Approximate values from a learned model for real and hypothetical materials (not simulated directly)

crystal; symmetry; method; electron effective mass [electron masses]
NaGaP2Se3S3; #143; ML-r2SCAN; 0.45
CsRb3K2Br6; #12; ML-r2SCAN+rVV10; 0.38
Ca2ZnRhO6; #14; ML-r2SCAN; 2.37
Sr3NiO4; #59; ML-r2SCAN+U; 2.60